A machine-learned model estimated all of the following values to approximate the stated functional; they are not calculations or measurements. Some random noise has been added.

Surrogate r2SCAN+rVV10 puts the relaxed work of adhesion for Sn(100) bonded to ZrSiO4(101) with N at 1/2 monolayer coverage in between (remark: this method failed a lab check: a work of adhesion's change between two substrates) at 1.6 J/m².
Question: For B-terminated ZrB2(0001) coated with La(111), with 3.8 atoms/nm² of Cl at the boundary (remark: not checked against measurements), what is the work of separation (relaxed, with the impurity staying on whichever surface gives the lower energy) in surrogate r2SCAN meta-GGA? Answer: about 3.2 J/m².
The surrogate HSE06 hybrid DFT value of the binding energy (positive if they attract) (between neutral defects) for a defect pair of an interstitial Zn atom and a substitutional Te impurity at the As site in cubic GaAs is 0.55 eV.
Turning to substitutional Bi at the interface of ScCu on Si(100) (remark: an idealized interface), the surrogate r2SCAN meta-GGA segregation energy (energy change on moving the dopant from inside the semiconductor to its most stable interface site) amounts to -0.81 eV.
